A fitted model's guesses for known or invented materials:

formula & method & remark & Schottky barrier height for electrons [eV] \\
\hline
1L-GeSe in contact with PdBi$_2$ & ML-r²SCAN+rVV10 with HSE06 band edges & this method failed a lab check & 0.73 \\